These calculated values have been blurred a little, so none is exact

approximate HSE06 run on monoclinic HfO2 [P21/c], nearest-neighbor pair of W on the Hf site and Mg replacing a Hf atom finished: reaction energy gain for Mg_Hf(-2) + W_Hf(-1) → Mg_Hf–W_Hf(-3) = -0.32 eV